Calculated results with some random noise added

approximate hybrid DFT (HSE06) gives vanadium incorporated on the Si sublattice neighboring interstitial H in 4H-carborundum a binding energy (vanadium_{Si}¹⁺ + Hᵢ¹⁺ → (vanadium_{Si}–Hᵢ)²⁺, positive if bound) of 0.96 eV.
approximate hybrid DFT (HSE06) gives Ge incorporated on the Ga sublattice neighboring In incorporated on the Ga sublattice (Ge_{Ga}–In_{Ga}) in beta-gallium sesquioxide a binding energy (Fermi level at the host's own trapped hole's level, positive if bound) of 0.26 eV.